The following values are all machine-learning estimates of the named functional's results, rather than calculations or measurements. Some random noise has been added.

The surrogate HSE06 result for the Eb (positive if bound) for neutral pair from neutral constituents of a defect pair of a substitutional nitrogen impurity at the oxygen site and iron in an interstitial position in tetragonal SrTiO3 (I4/mcm, #140) is 3.0 eV.
For an overlayer of Cu(111) on MoSi-terminated Mo3Si(001) (A15 type) with 7.4e14 B atoms per square centimetre at the buried interface (remark: not checked against measurements), we find the surrogate r2SCAN relaxed separation work (lower of the values for leaving the impurity on the film or on the substrate) to be about 3.2 J m-2.
The value we adopt for the surrogate HSE06 attachment energy (one extra neutral interstitial joining a neutral cluster, positive if bound) of the Zn2V cluster in Si-I with the Sc_i defect attached is about 2.9 eV.
The surrogate r2SCAN value of the segregation energy per atom (most stable interface position minus a position inside the semiconductor) for interstitial Fe where Sc3RuC4 meets Si(110) (remark: an idealized interface) is -1.99 eV.
With the surrogate r2SCAN functional, the interface segregation energy (lowest-energy interface site minus semiconductor bulk site) for the Mo_i defect at the interface that SiGe(110) forms with YSi (CrB type) (remark: an idealized interface) works out to -1.64 eV.
System: Pd_i–V_Sn in tetragonal SnO; functional: surrogate HSE06; binding energy (neutral pair from neutral constituents, isolated defects minus complex): 0.5 eV.
The table lists the surrogate r2SCAN+rVV10 film-substrate work of separation (including relaxation, with the impurity remaining on the surface where it is more stable) for W(110) deposited over O at a dose of 2.7e14 cm^-2 on YAlO3(010) (orthorhombic perovskite type) (remark: this method failed a lab check: a work of adhesion's change between two substrates) as 2.8 J m-2.
Surrogate r2SCAN | interstitial Ag at the interface between HfRh3 and Si(110) (remark: an idealized interface) | segregation energy (energy change on moving the dopant from inside the semiconductor to its most stable interface site) | about -3.5 eV
Density functional theory with surrogate HSE06 puts the capture energy (drop in energy on adding one neutral interstitial to the neutral cluster) for interstitial Ag bound to the dopant-decorated vacancy Be2V in diamond-cubic Ge at 3.49 eV.
The predicted pairing energy (positive if bound) for neutral defects for H on O's site next to interstitial W in rutile GeO2 (P42/mnm), using surrogate HSE06, is 2.95 eV.
Surrogate r2SCAN | Mg on a host lattice site at the junction of LaSi (FeB type) and Ge(110) (remark: an idealized interface) | segregation energy (best interface site versus semiconductor bulk, negative values favour pile-up) | -1.08 eV
For Ni(111) in contact with LaOBr(001) (matlockite type) across an interface containing 1/3 ML of Cl (remark: this method failed a lab check: a work of adhesion's change between two substrates), the relaxed separation work at the surrogate r2SCAN+rVV10 level of theory is 0.34 J m-2.
In surrogate HSE06, the Eb for neutral defects (energy released on pairing) associated with a hydrogen–oxygen defect pair (H_O–O_i) in A-lanthanum sesquioxide is 2.58 eV.
